Estimated by a model fitted to DFT

## 2H-AlN, substitutional Re impurity at the Al site adjacent to a substitutional Si impurity at the N site
ML-estimated DFT-HSE06 results
remark: shallow levels aren't counted
transition level above valence band (+4/+3): 0.38 eV

## α-Al2O3 (R-3c), P on Al's site next to Te on O's site
ML-estimated DFT-HSE06 results
remark: shallow levels aren't counted
transition level above valence band (+5/+4): 0.14 eV

## m-HfO2, substitutional W impurity at the Hf site adjacent to the Ni interstitial
ML-predicted DFT-HSE06 results
remark: shallow levels aren't counted
transition level above valence band (-1/-2): 5.17 eV

## Si-I, substitutional Pt dopant adjacent to the Cl interstitial
estimated DFT-HSE06 results
binding energy (positive if they attract) (Pt_Si(-1) + Cl_i(+1) → Pt_Si–Cl_i(0)): 1.23 eV

## β-Si3N4, substitutional C impurity at the N site adjacent to a substitutional In impurity at the Si site
ML-DFT-HSE06 results
binding energy (positive if they attract) (C_N(+1) + In_Si(-1) → C_N–In_Si(0)): 1.01 eV

## beta-Ga2O3 (C2/m), vacancy of O next to interstitial vanadium (V, which isn't a vacancy)
ML-DFT-HSE06 results
binding energy (positive if they attract) (v_O(+2) + vanadium_i(+2) → v_O–vanadium_i(+4)): -0.99 eV

## wurtzite GaN (P63mc), Ga on N's site next to interstitial N
ML-estimated DFT-HSE06 results
remark: shallow levels aren't counted
transition level above valence band (0/-1): 2.72 eV

## α-quartz SiO2 (P3221), Ca on Si's site next to Sn on Si's site
ML-predicted DFT-HSE06 results
binding energy (positive if they attract) (Ca_Si(+1) + Sn_Si(0) → Ca_Si–Sn_Si(+1)): 0.55 eV

## monoclinic InGaZnO4 (No. 10), substitutional Ta impurity at the Ga site adjacent to a substitutional W impurity at the Zn site, an ordered alloy
ML-DFT-HSE06 results
remark: shallow levels aren't counted
transition level below conduction band (+3/+2): 0.3 eV

## m-ZrO2, substitutional Sn impurity at the Zr site adjacent to the F interstitial
ML-predicted DFT-HSE06 results
remark: shallow levels aren't counted
transition level below conduction band (0/-1): 3.94 eV

## zinc-blende GaAs (F-43m), Sn on Ga's site next to interstitial Li
ML-estimated DFT-HSE06 results
binding energy (positive if they attract) (Sn_Ga(+1) + Li_i(+1) + 2 e⁻ → Sn_Ga–Li_i(0)): -0.05 eV

## CdTe (F-43m), Mn migration by the interstitial mechanism, zinc-blende, charge +1
ML-DFT-r2SCAN results
migration barrier: 0.49 eV

## 4H-SiC (No. 186), substitutional K impurity at the C site adjacent to a substitutional P impurity at the Si site
ML-estimated DFT-HSE06 results
binding energy (positive if they attract) (Fermi level at the valence band's top): -0.45 eV

## zircon-type HfSiO4, substitutional La impurity at the Hf site adjacent to a substitutional N impurity at the O site
surrogate DFT-HSE06 results
remark: shallow levels aren't counted
transition level above valence band (+4/+3): 1.18 eV

## wurtzite BeO, S hopping between interstitial positions, q=+2
ML-predicted DFT-r2SCAN results
migration barrier: 1.86 eV

## rutile TiO2, Au hopping between interstitial positions, q=+2
ML-predicted DFT-r2SCAN results
migration barrier: 0.69 eV

## cubic ZnTe (No. 216), substitutional Ge impurity at the Zn site adjacent to a substitutional P impurity at the Zn site
ML-DFT-HSE06 results
remark: shallow levels aren't counted
transition level below conduction band (+3/+1): 1.74 eV

## tetragonal SnO, As hopping between interstitial positions, q=+5
ML-predicted DFT-r2SCAN results
migration barrier: 1.44 eV

## bixbyite In2O3 (No. 206), substitutional I impurity at the O site adjacent to the Ni interstitial
estimated DFT-HSE06 results
binding energy (positive if they attract) (I_O(+3) + Ni_i(+2) → I_O–Ni_i(+5)): -1.46 eV

## wurtzite ZnO, substitutional C impurity at the O site adjacent to a substitutional C impurity at the Zn site
ML-estimated DFT-HSE06 results
binding energy (positive if they attract) (C_O(+2) + C_Zn(+2) → C_O–C_Zn(+4)): 1.78 eV

## zinc-blende Si0.5Ge0.5 (No. 216), substitutional In impurity at the Si site adjacent to a substitutional P impurity at the Ge site, an ordered alloy
ML-DFT-HSE06 results
binding energy (positive if they attract) (Fermi level at the valence band's top): 0.78 eV

## 2H-MoS2 (P63/mmc), interstitial Cu next to interstitial F
estimated DFT-HSE06 results
binding energy (positive if they attract) (Cu_i(+1) + F_i(-1) → Cu_i–F_i(0)): 0.61 eV

## BN (P63/mmc), Cd migration by the interstitial mechanism, hexagonal, charge 0
ML-estimated DFT-HSE06 results
migration barrier: 0.08 eV

## fluorite-type CoSi2, migration of the Al_Si–V_Si pair
ML-estimated DFT-r2SCAN results
migration barrier: 1.96 eV